Machine-learning estimates, not calculations

compound & functional & remark & ideal work of separation [J m-2] \\
\hline
Fm-3m Pt(110) on Immm Na2PtO2(010) & estimated r²SCAN+rVV10 & this method failed a lab check: work of separation & 1.7 \\
TiAl(101)/rutile-structured GeO2(110) stack & estimated r²SCAN+rVV10 & this method failed a lab check: a work of adhesion's change between two substrates & 2.2 \\
hexagonal CrSb(10-10)/trigonal Er2O2Se(0001) & estimated r²SCAN+rVV10 & this method failed a lab check: work of separation & 0.9 \\
P63/mmc PtSn(10-10) on P63/mmc Hf3Al3C5(0001) & estimated r²SCAN+rVV10 & - & 2.4 \\